Machine-learning estimates, not calculations

formula & symmetry & case & theory & result \\
\hline
monoclinic hafnium oxide & #14 & Sc incorporated on the Hf sublattice paired with Cu incorporated on the Hf sublattice & ML-estimated HSE06 hybrid DFT & E_bind for neutral pair from neutral constituents (isolated defects minus complex) 0.79 eV \\
4H-silicon carbide & - & Sn incorporated on the Si sublattice paired with S incorporated on the C sublattice & surrogate HSE06 hybrid DFT & E_bind for (S(C)–Sn(Si))⁺² formed from S(C)⁺² + Sn(Si)⁰ (isolated defects minus complex) -0.14 eV \\
α-alumina & #167 & Cl interstitial paired with F incorporated on the O sublattice & ML-HSE06 hybrid DFT & E_bind for (F(O)–Cl(i))⁺³ formed from F(O)⁺¹ + Cl(i)⁺² (isolated defects minus complex) -0.37 eV \\